Machine-learning estimates, not calculations

F at an interstitial site complexed with C at an interstitial site in m-HfO₂ was studied in ML-estimated DFT-HSE06 (remark: shallow levels aren't counted), where its acceptor level (0/1-) below Ec equals 2.32 eV.